Approximate values from a learned model

- film of Au(111) on cubic perovskite-structured SrVO3(110): ML-r2SCAN+rVV10 (remark: this method failed a lab check) work of separation 0.76 J/m²
- LaBaSc4Se8 (space group I4mm): ML-r2SCAN+rVV10 plasma frequency 1.88 eV
- orthorhombic samarium manganese germanide (SmMnGe2) (space group Cmcm, #63): ML-r²SCAN formation energy -0.61 eV per atom
- monoclinic gallium tin oxide (Ga4SnO8) (space group C2/m, #12), interstitial copper atom: an ML model of the study of a defect (r2SCAN, against HSE06's band edges) (remark: further charges may be stable) defect's formation energy in mid-gap, under the growth that favours it 0.19 eV
- film of TiN(001) on scheelite-structured PbWO4(101): ML-r2SCAN+rVV10 (remark: this method failed a lab check) work of separation 0.71 J/m²
- rhombohedral In4ZnBe3Te4As4 (space group R3m, #160), (11-20) surface plane: ML-r2SCAN+rVV10 ionization potential 5.27 eV
- film of Cr(110) on La-ended X1 oxyorthosilicate-structured La2SiO5(010): ML-r2SCAN+rVV10 with HSE06 band edges electron barrier 1.93 eV
- trigonal iron manganese oxide (FeMn2O6) (space group P-31m, #162): ML-r2SCAN+U+rVV10 mean electron effective mass 1.91 electron masses
- tetragonal ordered Mg0.25Zn0.75S (space group I-42m, #121), sulfur-on-zinc antisite: ML-r2SCAN with HSE06 band edges (remark: further charges may be stable) transition level above valence band (0/-1) 2.02 eV
- β-Al1.25In0.25Ga0.5O3/β-AlIn0.5Ga0.5O3 interface on a (−201) β-InScO3 substrate: an ML model of a dielectric-dependent hybrid + SOC (remark: this method failed a lab check) hole barrier from the first layer into the second -0.21 eV
- orthorhombic beryllium scandium selenide (BeSc2Se4) (space group Pnma, #62): ML-G0W0 with spin-orbit coupling predicted band gap 2.45 eV
- trigonal aluminum selenide (AlSe) (space group P-3m1, #164), (0001) surface plane: ML-r2SCAN+rVV10 ionization potential 5.70 eV